Estimates, from a fitted model

# ML-estimated Debye temperature [K]
Na0.03Li0.97ScTe2, 232
NiSiTe3, 195
Eu2Ir1.9Ru0.1O7 (space group Fd-3m), 370
BaBi2Yb2, 154
C2FTi3, 789
V15Ir2S15, 408
Cs3IO, 109
RbCoSb, 153
Li2O9SrV3, 393
Na3InP1.94As0.06, 298
AsSi2, 397
CaCu2Sb2 (space group I4/mmm), 230
NiOPSm, 322
Co3Ga2, 406
B2ErNi2O, 448
CdAg2SnS4, 204